Compound  Theory  Remark  Electron Schottky barrier [eV]
In(101)/1L-BiOI contact  ML-r²SCAN+rVV10 with HSE06 band edges  this method failed a lab check  -0.44
HfSiS/1L-HfS2 contact  ML-r²SCAN+rVV10 with HSE06 band edges  this method failed a lab check  0.25
AuIn2(111)/1L-ZrNCl contact  ML-r²SCAN+rVV10 with HSE06 band edges  this method failed a lab check  0.16
ZrSiSe/1L-PtTe2 contact  ML-r²SCAN+rVV10 with HSE06 band edges  this method failed a lab check  0.92
WSi2(110)/1L-BiOI contact  ML-r²SCAN+rVV10 with HSE06 band edges  this method failed a lab check  -0.58
NiAl(110)/1L-arsenene contact  ML-r²SCAN+rVV10 with HSE06 band edges  this method failed a lab check  0.66
CoSi2(111)/1L-MoSSe (Se side down) contact  ML-r²SCAN+rVV10 with HSE06 band edges  this method failed a lab check  1.41
Pd(111)/1L-TiS3 contact  ML-r²SCAN+rVV10 with HSE06 band edges  this method failed a lab check  0.33
graphite/1L-GeS contact  ML-r²SCAN+rVV10 with HSE06 band edges  this method failed a lab check  1.55
Nb2CS2/1L-phosphorene contact  ML-r²SCAN+rVV10 with HSE06 band edges  this method failed a lab check  1.31
monolayer PdSe2 on TiTe2  ML-r²SCAN+rVV10 with HSE06 band edges  this method failed a lab check  1.28
Pb(100)/1L-GaTe contact  ML-r²SCAN+rVV10 with HSE06 band edges  this method failed a lab check  0.49
Sb(0001)/1L-ZrNCl contact  ML-r²SCAN+rVV10 with HSE06 band edges  this method failed a lab check  0.22
HfSiS/1L-GaSe contact  ML-r²SCAN+rVV10 with HSE06 band edges  this method failed a lab check  1.40
IrO2(110)/1L-GeS contact  ML-r²SCAN+rVV10 with HSE06 band edges  this method failed a lab check  1.40
Ti(0001)/1L-MoS2 contact  ML-r²SCAN+rVV10 with HSE06 band edges  this method failed a lab check  0.88
monolayer SnS2 on Ru(11-20)  ML-r²SCAN+rVV10 with HSE06 band edges  this method failed a lab check  0.73
monolayer WSi2N4 on Sc(0001)  ML-r²SCAN+rVV10 with HSE06 band edges  this method failed a lab check  0.08
Cu(100)/1L-Bi2Se3 contact  ML-r²SCAN+rVV10 with HSE06 band edges  this method failed a lab check  -0.80
Hf(10-10)/1L-SnO contact  ML-r²SCAN+rVV10 with HSE06 band edges  this method failed a lab check  1.90
Ag(111)/1L-ZrSe3 contact  ML-r²SCAN+rVV10 with HSE06 band edges  this method failed a lab check  0.32
PdTe2/1L-α-In2Se3 (octahedral In down) contact  ML-r²SCAN+rVV10 with HSE06 band edges  this method failed a lab check  -0.30
IrTe2/1L-MoSe2 contact  ML-r²SCAN+rVV10 with HSE06 band edges  this method failed a lab check  0.98
monolayer Bi2Se3 on Mg(10-10)  ML-r²SCAN+rVV10 with HSE06 band edges  this method failed a lab check  -0.87